Machine-learning estimates, not calculations

With estimated r²SCAN+rVV10, we obtain for Imma BaAg2(011) on P63/mmc V2GaC(10-10) a W_sep of 1.1 J/m2.
Calculations on an orthorhombic IrSi(011)/orthorhombic SiS2(110) stack with estimated r²SCAN+rVV10 (remark: this method failed a lab check: work of separation) yield a W_sep of 0.4 J/m2.